C₉H₁₀Br₂O (P1̄, #2), missing O atom (VO), in the growth that favours it most; ML-r²SCAN with HSE06 band edges (remark: further charges may be stable); defect formation energy E^f for a mid-gap Fermi level 1.0 eV
RbHoTeSe (R3m, #160); ML-r²SCAN; G 22 GPa
Tl(0001) on MgO(001) (rock salt structure); ML-r²SCAN+rVV10 with HSE06 band edges; Φ_Bn 3.4 eV
RbLi2Sb (Fm-3m); ML-r²SCAN+rVV10 (remark: without LO-TO splitting); highest optical phonon frequency at Γ 317 cm⁻¹